Machine-learning estimates, not calculations

formula	symmetry	case	theory	remark	result
h-BN	P63/mmc	Nb at a site normally held by B as a nearest neighbour of Y on the B sublattice	estimated HSE06	-	binding energy of the pair in charge state +2 0.98 eV
monoclinic HfO2	-	nearest-neighbor pair of an extra, interstitial copper atom and copper substituting for hafnium	ML-HSE06	-	binding energy with pair and constituents neutral 6.75 eV
baddeleyite (ZrO2)	-	single Be atom replacing Zr next to a single Ti atom replacing Zr	ML-predicted HSE06	-	binding energy (positive if they attract) (between neutral defects) 0.42 eV
diamond cubic Si	Fd3̄m, #227	substitutional carbon impurity adjacent to a vanadium interstitial	ML-estimated HSE	-	E_bind for C_{Si}× + vanadiumᵢ•• → (C_{Si}-vanadiumᵢ)•• (> 0 is attractive) -0.03 eV
bulk 2H-WSe2	-	Re on interstitial sites [+2]	estimated r2SCAN	-	migration barrier 1.58 eV
2H-MoS2	-	W on Mo's site next to W on Mo's site	ML-estimated HSE06	-	binding energy for W_Mo(0) + W_Mo(0) → W_Mo–W_Mo(0) -0.17 eV
Y3Al5O12	Ia-3d	migration of interstitial tantalum, garnet, charge +2	ML-estimated HSE06	-	activation energy for migration 1.29 eV
tetragonal SrTiO3	-	Fe atom at an interstitial site beside a Li_Ti substitution	ML-predicted HSE06	-	reaction energy gain for Li_Ti(-3) + Fe_i(+3) → Li_Ti–Fe_i(0) 1.21 eV
MgO	Fm-3m	one Mn atom in an interstitial position with N at an interstitial site as its nearest neighbour	surrogate HSE06	-	association energy for Mn_i(+1) + N_i(0) → Mn_i–N_i(+1) 1.94 eV
wurtzite ZnO	-	Nb_Zn substitution next to a Li atom at an interstitial site	ML-HSE06	shallow levels aren't counted	+2/+1 level relative to the VBM 2.51 eV
α-quartz SiO2	-	Ag occupying one Si site and a single K interstitial on neighbouring sites	estimated HSE06	-	neutral complex dissociation energy 7.9 eV
4H-SiC	-	Lu on C's site next to interstitial O	ML-predicted HSE06	-	E_B (neutral) 1.57 eV
alpha-Al2O3	-	defect pair of vanadium in an interstitial position and an As-on-O substitution	surrogate DFT-HSE06	shallow levels aren't counted	transition level above valence band (+5/+4) 0.89 eV
quartz-type GeO2	-	1NN complex of the O monovacancy with interstitial Cu	ML-HSE06	-	pair binding energy at total charge -1 0.84 eV
CdTe	F-43m	Bi migration by the interstitial mechanism, zinc-blende, charge -1	surrogate r2SCAN	-	migration barrier 0.9 eV
diamond	-	Ga_C-O_i pair	ML-predicted HSE06	shallow levels aren't counted	thermodynamic +1/0 level above the valence band 1.09 eV
bixbyite In2O3	-	La on In's site next to Zr on In's site	surrogate HSE06	-	neutral binding energy 0.12 eV
litharge-type SnO	-	Li replacing a Sn atom next to Mg replacing a Sn atom	ML-HSE06	-	binding energy (positive if they attract) (between neutral defects) 0.16 eV
wurtzite GaN	P63mc	vacancy of Ga next to interstitial Li	ML-estimated HSE06	shallow levels aren't counted	transition level below conduction band (-1/-2) 1.73 eV
2H-AlN	-	substitutional Cd on the Al site adjacent to a single N vacancy	ML-predicted HSE06	-	fixed-charge binding energy (q = 0) 1.9 eV
hafnon, HfSiO4	-	vacancy-assisted P on O sites (with V_O) carrying total charge +1	ML-predicted r2SCAN	-	hopping barrier for long-range diffusion 2.41 eV
zinc-blende GaAs	-	Mg on interstitial sites [0]	ML-predicted HSE06	-	migration enthalpy 1.18 eV
zinc-blende GaP	-	N_P substitutional defect directly beside Sn substituting for Ga	ML-estimated HSE06	shallow levels aren't counted	thermodynamic charge transition level (+1/0) from the valence band 1.97 eV
β-Ga2O3	-	Mo at a Ga site next to a Cu interstitial	surrogate HSE06	-	neutral complex dissociation energy 0.29 eV